Estimates for ideal, clean interfaces

Crystal, Theory, Ideal work of separation (W_sep) [J/m^2]
F-43m InAs(100) on I-42d AgGaSe2(101), ML-predicted r²SCAN+rVV10, 0.8
Pbcn Mo2C(010) on I4/mmm MoSi2(110), ML-predicted r²SCAN+rVV10, 4.3